A machine-learned model estimated all of the following values to approximate the stated functional; they are not calculations or measurements. Some random noise has been added.

If you need the binding energy (cost of moving the two defects far apart, all species neutral) for the 1NN complex of the vanadium interstitial with interstitial vanadium in SiGe, ordered as zinc blende (the real alloy is random), estimated HSE06 gives about 1.1 eV.
For reference, the estimated HSE06 defect-defect binding energy for the Ta_i defect with one W atom in place of a host Ge atom as its nearest neighbour in germanium (remark: all defects neutral) is 2.59 eV.
For the Sc interstitial next to Ta at a site normally held by Si in SiGe, ordered as zinc blende (the real alloy is random), the estimated HSE06 neutral binding energy (referenced to the two isolated neutral defects, positive if pairing is favoured) is 2.24 eV.
The entry for one B atom in an interstitial position held at a cluster of two S substituted next to a vacancy in Ge (Fd-3m) (remark: all defects neutral) records the estimated HSE06 interstitial trapping energy as about 2.9 eV.
